These calculated values have been blurred a little, so none is exact

According to approximate HSE06, a nearest-neighbor pair of the Zr vacancy and a F_O substitution in HfZrO4 [Pc] (an ordered alloy) (remark: F_O–v_Zr(+1) can rearrange into a lower defect; the host may rearrange around F_O–v_Zr(+1); F_O–v_Zr can rearrange into a lower defect; v_Zr(0) can rearrange into a lower defect; the host may rearrange around v_Zr(0); v_Zr can rearrange into a lower defect) has an energy released by the reaction F_O(+1) + v_Zr(0) → F_O–v_Zr(+1) of 0.78 eV. At the approximate HSE06 level, the Hf_Al-Zr_Al complex in wurtzite AlN [P63mc] shows a reaction energy gain for Hf_Al(0) + Zr_Al(-1) → Hf_Al–Zr_Al(-1) of 1.54 eV. At the approximate HSE06 level, a nearest-neighbor pair of Ca substituting for Al and C at an Al site in alpha-Al2O3 [R-3c] shows a charge-neutral pair binding energy of 4.5 eV. According to approximate HSE06, germanium at a lanthanum site paired with a lanthanum vacancy in hexagonal La2O3 (remark: the host may rearrange around Ge_La–v_La(-4); Ge_La–v_La(-4) may not be converged; Ge_La–v_La can rearrange into a lower defect) has an energy of the -2/-4 transition below the conduction band bottom of 1.7 eV.